Estimates, from a fitted model

# ML-estimated Debye temperature [K]; ML-estimated thermal conductivity [W m⁻¹ K⁻¹]; ML-estimated bulk modulus [GPa]
Gd10PtAl3, 210 2.46 52
Mg4Sn7Ge6, 220 21.9 51
PPtAl, 320 6.2 160
YScZn, 290 11.8 60
Mg3Sc0.0746Sb1.4179Bi0.4975Te0.01, 210 1.21 43
LaCuAs2, 280 14.3 90
CaGe2(BO4)2, 560 3.71 100
Te0.2S0.8, 180 1.54 13
hexagonal TmMg6Sb6 (space group P6/mmm), 240 1.65 44
LaOSb, 250 9.2 70
CoRuO3, 470 8.2 210
PtBr4, 130 1.39 16
hexagonal VInAu (space group P6_3mc), 230 3.32 110
N4Ga, 400 9.0 40
Sc2Tm, 260 11.7 52
Cd0.03Hg0.97Se, 150 1.05 53
Y2Ni, 230 2.72 57
SrO0.03S0.97, 320 7.2 56
BaMn2S2O, 290 1.56 59
Zr0.85Hf0.15P1.58S0.39, 460 7.3 130
Sm0.9Y0.1Pt3Si, 260 7.8 160
SiSeTe, 150 2.87 16
SrSb2Pt, 220 11.0 73
Cs3Cu3Cl7.58Br0.42OH, 150 0.58 15
SrGa1.9I0.1, 270 11.6 45
GdCrP3, 410 3.32 110
CoNi3F9, 450 4.56 100
NaBi2, 120 22.8 33
SmPd0.04Fe1.96Al10, 480 5.5 110
SrAs2Ir2, 200 10.2 80
Ba0.42Ni4Sb8.85Sn3.15, 260 15.3 78
BaMn13, 360 3.19 90